Estimates, from a fitted model

Table. ML-estimated average volume per atom [Å³].
Rb5Cd2Br9: 36.9
NiCF3I3 (C2/m): 24.9
Na3CoVCO7: 12.07
hexagonal Ca2.52Ni11.48Ru7 (P-6, No. 174): 13.86
Mg0.75Ni0.25MoH2O5: 11.42
orthorhombic MnC4O6 (Pnnm, No. 58): 13.37
Gd2Cu2O5: 13.10
CsSe: 43.9
Ca2ClFO: 16.69
triclinic BaFeH3N4O10 (P-1, No. 2): 11.86
S3O10: 14.17
GeSb2S2: 25.7
Ag3As0.12Sb0.88S3: 21.9
LuCu2Pb: 18.14
NaNiAlAs2O11: 13.95
Fe4SbPO11: 11.70